Estimated by a model fitted to DFT

| crystal | symmetry | system | functional | remark | result |
|---|---|---|---|---|---|
| wurtzite GaN | - | Cl on N's site next to P on N's site | ML-estimated HSE06 | - | complex binding energy, Cl_N(0) + P_N(0) → Cl_N–P_N(0) 0.1 eV |
| zinc-blende GaAs | - | Li_i interstitial beside a Te_As substitution | estimated HSE06 | - | association energy for Te_As(+1) + Li_i(+1) → Te_As–Li_i(+2) -0.34 eV |
| CuAu-type InGaAs2 | - | vacancy of Ga next to interstitial Na, an ordered alloy | ML-estimated HSE06 | - | binding energy (Fermi level at mid-gap) 1.18 eV |
| Si-I | - | complex of sodium substituting for silicon and an iron atom at an interstitial site | surrogate HSE06 | - | complex binding energy for total charge +1 1.13 eV |
| β-Ga2O3 | - | As on Ga's site next to interstitial Fe | ML-estimated HSE06 | - | defect-pair binding energy for As_Ga(+1) + Fe_i(+1) → As_Ga–Fe_i(+2) -0.19 eV |
| cubic ZnS | - | Ca_Zn-Cl_S complex | surrogate HSE06 | - | binding energy (positive if they attract) (Fermi level at the valence band's top) 0.23 eV |
| beta-Si3N4 | - | complex of one Y atom in place of a host Si atom and an interstitial H atom at nearest-neighbour separation | ML-estimated HSE06 | - | energy released by the reaction Y_Si(-1) + H_i(+1) → Y_Si–H_i(0) 1.46 eV |
| 4H-SiC | - | Ge occupying one Si site next to Ta at a site normally held by Si | ML-estimated HSE06 | shallow levels aren't counted | transition level for 0/-1 relative to the VBM 2.94 eV |
| wurtzite ZnO | - | aluminum on the zinc site paired with a zinc atom at an interstitial site | surrogate HSE06 | shallow levels aren't counted | location of ε(+3/+1) above the valence band edge 2.34 eV |
| CaF2 | Fm-3m | Cl on the F site paired with a F vacancy in charge state +3, fluorite-type | estimated HSE06 | - | activation energy for migration 1.75 eV |
| bixbyite In2O3 | - | extra Cr atom between lattice sites in the first coordination shell of one F atom in place of a host O atom | ML-predicted HSE06 | shallow levels aren't counted | energy of the +4/+3 transition below the conduction band bottom 1.59 eV |
| hafnon (HfSiO4) | - | Y_Si-V_Hf complex | ML-HSE06 | shallow levels aren't counted | transition level below conduction band (-4/-5) 4.12 eV |
| corundum (Al2O3) | - | nearest-neighbor pair of a Zn atom occupying an Al site and Li at an Al site | ML-estimated HSE06 | shallow levels aren't counted | position of the +1/0 level above the VBM 0.69 eV |
| polar orthorhombic HfO2 | - | complex of Si replacing a Hf atom and Si on the O site | surrogate HSE06 | - | pair binding energy for a Fermi level at the host's own trapped hole's level 1.92 eV |
| MgO | Fm-3m | complex of Ba replacing a Mg atom and a V_O vacancy | ML-HSE06 | - | binding energy (positive if they attract) (between neutral defects) 0.83 eV |
| monoclinic ZrO2 | - | one La atom in place of a host Zr atom and Sn on the Zr sublattice on neighbouring sites | ML-estimated HSE06 | - | fixed-charge binding energy for La_Zr(+1) + Sn_Zr(+1) → La_Zr–Sn_Zr(+2) 0.36 eV |
| wurtzite AlN | - | nearest-neighbor pair of a Li interstitial and an Al vacancy | ML-predicted HSE06 | shallow levels aren't counted | location of ε(+1/0) above the valence band edge 1.03 eV |
| cubic InP | F-43m | substitutional Ga on the P site and Se substituting for P on neighbouring sites | ML-predicted HSE06 | shallow levels aren't counted | transition level above valence band (0/-1) 0.88 eV |
| GaP | F-43m | As(P) diffusing via V(P) with charge -1, zinc-blende | estimated r2SCAN | - | rate-limiting migration barrier 2.76 eV |
| InGaZnO4 | P2/m | Si_O-Y_In pair, an ordered alloy | surrogate HSE06 | - | charge-conserving binding energy for Si_O(0) + Y_In(0) → Si_O–Y_In(0) 0.03 eV |
| α-quartz SiO2 | - | Sc_Si substitutional defect as a nearest neighbour of a single Na atom replacing Si | surrogate HSE06 | - | fixed-charge binding energy (q = -3) -0.77 eV |
| cubic BAs | F-43m | complex of Hf replacing a B atom and Si at a B site | ML-estimated HSE06 | shallow levels aren't counted | +2/+1 level, VBM-referenced 1.69 eV |
| zircon, ZrSiO4 | - | complex of Be on the Zr site and a vacant O site | estimated HSE06 | shallow levels aren't counted | 0/-2 level relative to the VBM 4.52 eV |
| cubic Y2O3 | Ia-3 | substitutional As on the O site and a single Ag atom replacing Y on neighbouring sites | surrogate HSE06 | shallow levels aren't counted | 0/-1 level, VBM-referenced 2.77 eV |